Properties predicted by machine learning for materials that may not exist (not simulated directly).

K2FeCl4 in Pbam | ML-r²SCAN+U shifted to the HSE06 gap | real refractive index (589 nm) 1.70
BaSi7Sb10 in P1 | ML-r²SCAN shifted to the HSE06 gap | real refractive index (589 nm) 4.74
monoclinic BiCuSnTe$_{3}$ in #11 | ML-r²SCAN+rVV10 shifted to the HSE06 gap | real refractive index (589 nm) 5.16
K2Na2CeS4 in C2/m | ML-r²SCAN+rVV10 shifted to the HSE06 gap | real refractive index (589 nm) 2.29
Li2Tl2ZnIn2PdF18 in Cm | ML-r²SCAN shifted to the HSE06 gap | real refractive index (589 nm) 1.64
monoclinic K$_{3}$AgHf$_{2}$S$_{6}$ in #12 | ML-r²SCAN shifted to the HSE06 gap | real refractive index (589 nm) 2.56
orthorhombic LiBaNpTe$_{3}$ in #63 | ML-r²SCAN shifted to the HSE06 gap + SOC | real refractive index (589 nm) 2.97
triclinic Sr$_{2}$Ca$_{4}$Hg$_{6}$Br$_{3}$F$_{21}$ in #2 | ML-r²SCAN shifted to the HSE06 gap | real refractive index (589 nm) 1.74
rhombohedral La$_{2}$SF$_{4}$ in #166 | ML-r²SCAN shifted to the HSE06 gap | real refractive index (589 nm) 1.98
KSiIO6 in P312 | ML-r²SCAN+rVV10 shifted to the HSE06 gap | real refractive index (589 nm) 1.72
rhombohedral CsFrBi in #160 | ML-r²SCAN+rVV10 shifted to the HSE06 gap | real refractive index (589 nm) 2.76
monoclinic KRbSrSiF$_{8}$ in #11 | ML-r²SCAN shifted to the HSE06 gap | real refractive index (589 nm) 1.42
orthorhombic UGeTe$_{4}$ in #36 | ML-r²SCAN shifted to the HSE06 gap | real refractive index (589 nm) 3.89
trigonal HfCdP$_{2}$ in #156 | ML-r²SCAN shifted to the HSE06 gap | real refractive index (589 nm) 4.54
triclinic C$_{9}$H$_{18}$P$_{2}$O$_{3}$S in #2 | ML-r²SCAN+rVV10 shifted to the HSE06 gap | real refractive index (589 nm) 1.68
rhombohedral CsYIn$_{2}$I$_{6}$ in #146 | ML-r²SCAN+rVV10 shifted to the HSE06 gap | real refractive index (589 nm) 2.24